Task: estimate the ML-r2SCAN result for Co6Nb2Ti5 (P-1).
Answer: elastic modulus c12 123 GPa